# Neural-network predictions for real and hypothetical materials (not simulated directly)

According to ML-DFT-r2SCAN, Be3 S1 Te2 (space group Imm2) has an estimated VBM–CBM gap of 2.3 eV.